Machine-learning estimates, not calculations

surrogate r2SCAN+rVV10 run on InBi(001) with a TiSi(210) overlayer finished: ideal work of separation = 0.91 J m⁻²
surrogate r2SCAN+rVV10 run on LaOCl(001) with an Ir(111) overlayer (remark: this method failed a lab check: work of separation) finished: ideal work of separation = 0.64 J m⁻²
surrogate r2SCAN+rVV10 run on TaNi₂(110) with a ZrB₂(101̄1) overlayer finished: ideal work of separation = 4.26 J m⁻²
surrogate r2SCAN+rVV10 run on Pm-3m LuMg(100) on I4/mcm Nb5Si3(100) finished: ideal work of separation = 3.33 J m⁻²